compound & symmetry & functional & interband imaginary permittivity ε″ at 3 eV \\
\hline
rhombohedral Y4Ag3In & R-3m & ML-DFT (r2SCAN) & 9 \\
monoclinic In3Ni4Si2 & C2/m & ML-DFT (r2SCAN) & 14 \\
Ba6Cu5 & C2/m & ML-DFT (r2SCAN) & 6.1 \\
orthorhombic Y6MnZn2B6 & I212121 & ML-DFT (r2SCAN) & 11 \\
Ba2PtCu3Fe4 & P-4m2 & ML-DFT (r2SCAN) & 10 \\
tetragonal LaYSi & P4/nmm & ML-DFT (r2SCAN) & 12 \\
orthorhombic ordered Ba0.5Ca0.5Sn2 & Immm & ML-DFT (r2SCAN) & 14 \\
tetragonal Tb2Ni2In & P4/mbm & ML-DFT (r2SCAN) & 12 \\
cubic Ag2InSnSe4 & Fm-3m & ML-r2SCAN+rVV10 & 14 \\
orthorhombic Y3PtB7 & Cmcm & ML-DFT (r2SCAN) & 11 \\
orthorhombic AlGa3B4As4 & Cmce & ML-DFT (r2SCAN) & 16 \\
LuScRh8B8 & P-4m2 & ML-DFT (r2SCAN) & 15 \\
HfGeAuIn & P4mm & ML-DFT (r2SCAN) & 17 \\
orthorhombic Zn3BiSb2 & Cmcm & ML-DFT (r2SCAN) & 19 \\
tetragonal CuIn6Ru & P4/mmm & ML-DFT (r2SCAN) & 16 \\
hexagonal Sc2RhSi3 & P6/mmm & ML-DFT (r2SCAN) & 14 \\
orthorhombic Cd2Co2Al & Immm & ML-DFT (r2SCAN) & 14 \\
hexagonal ErCu4Be & P-6m2 & ML-DFT (r2SCAN) & 8 \\
monoclinic Pd5Ag2Au5 & C2/m & ML-DFT (r2SCAN) & 10 \\
Cs5Ba5Sr2La3Pd5 & R3m & ML-r2SCAN+rVV10 & 4.6 \\
MgY4Ge5 & P4/mmm & ML-DFT (r2SCAN) & 14 \\
orthorhombic CeRh2Sb2 & P21212 & ML-DFT (r2SCAN) & 11 \\
MoIr3Ni & Cmmm & ML-DFT (r2SCAN) & 27 \\
trigonal Cr2GeTe6 & P-31m & ML-r2SCAN+rVV10 & 16 \\